Machine-learning estimates, not calculations

{"formula": "GaSb", "sg": "F-43m", "case": "Mn migration by the interstitial mechanism, zinc-blende, charge +1", "xc": "estimated r²SCAN", "migration barrier [eV]": 0.41}
{"formula": "β-Ga2O3", "case": "Ta_i migration, charge state +2", "xc": "estimated r²SCAN", "migration barrier [eV]": 1.11}
{"formula": "zinc-blende BN", "case": "N-vacancy-assisted migration of N-site Cl, charge state -1", "xc": "estimated r²SCAN", "migration barrier [eV]": 7.6}
{"formula": "3C-SiC", "case": "Bi_i migration, charge state +2", "xc": "surrogate r²SCAN", "migration barrier [eV]": 2.52}
{"formula": "SnO2", "sg": "P42/mnm", "case": "Si migration by the interstitial mechanism, rutile, charge +2", "xc": "ML-r²SCAN", "migration barrier [eV]": 1.09}
{"formula": "bixbyite In2O3", "case": "In-vacancy-assisted migration of In-site Cu, charge state -5", "xc": "ML-predicted r²SCAN", "migration barrier [eV]": 1.87}
{"formula": "bixbyite Y2O3", "case": "F_i migration, charge state +1", "xc": "ML-r²SCAN", "migration barrier [eV]": 2}
{"formula": "GaN", "case": "Ga-vacancy-assisted migration of Ga-site W, charge state -3", "xc": "ML-predicted r²SCAN", "migration barrier [eV]": 2.51}
{"formula": "zircon-type HfSiO4", "case": "As_i migration, charge state 0", "xc": "ML-r²SCAN", "migration barrier [eV]": 0.59}
{"formula": "ZrO2", "sg": "P21/c", "case": "Hf migration by the interstitial mechanism, monoclinic, charge +3", "xc": "surrogate r²SCAN", "migration barrier [eV]": 2.37}
{"formula": "wurtzite BeO", "case": "As_i migration, charge state +1", "xc": "surrogate r²SCAN", "migration barrier [eV]": 1.35}
{"formula": "BAs", "sg": "F-43m", "case": "Zr migration by the vacancy mechanism, zinc-blende, on B's site, paired with a vacancy of B, charge -1", "xc": "ML-r²SCAN", "migration barrier [eV]": 3.57}
{"formula": "garnet Y3Al5O12", "case": "Ge_i migration, charge state -2", "xc": "ML-HSE06", "migration barrier [eV]": 0.92}
{"formula": "AlAs", "sg": "F-43m", "case": "Au migration by the interstitial mechanism, zinc-blende, charge -1", "xc": "ML-predicted r²SCAN", "migration barrier [eV]": 0.87}
{"formula": "ZnSe", "case": "C_i migration, charge state +2", "xc": "ML-predicted r²SCAN", "migration barrier [eV]": 0.81}
{"formula": "ZnTe", "case": "Ta_i migration, charge state +2", "xc": "surrogate HSE06", "migration barrier [eV]": 1.51}
{"formula": "La2O3", "sg": "P-3m1", "case": "Nb migration by the interstitial mechanism, hexagonal, charge +5", "xc": "ML-predicted r²SCAN", "migration barrier [eV]": 1.68}
{"formula": "rutile GeO2", "case": "Pd_i migration, charge state +2", "xc": "ML-r²SCAN", "migration barrier [eV]": 0.94}
{"formula": "CdTe", "case": "Cd-vacancy-assisted migration of Cd-site Cu, charge state -2", "xc": "ML-predicted HSE06", "migration barrier [eV]": 1.24}
{"formula": "ZrSiO4", "sg": "I41/amd", "case": "Hf migration by the interstitial mechanism, zircon-type, charge +2", "xc": "ML-r²SCAN", "migration barrier [eV]": 0.53}
{"formula": "ordered crystalline InGaZnO4", "case": "interstitial vanadium diffusion, charge state +5", "xc": "ML-HSE06", "migration barrier [eV]": 1.58}
{"formula": "zinc-blende ZnS", "case": "Hf_i migration, charge state +2", "xc": "ML-predicted r²SCAN", "migration barrier [eV]": 1.29}
{"formula": "Ge", "sg": "Fd-3m", "case": "Hf migration by the interstitial mechanism, diamond-cubic, charge +2", "xc": "ML-r²SCAN", "migration barrier [eV]": 1.7}
{"formula": "rock-salt TiC", "case": "Ti-vacancy-assisted migration of Ti-site Pd", "xc": "surrogate r²SCAN", "migration barrier [eV]": 4.67}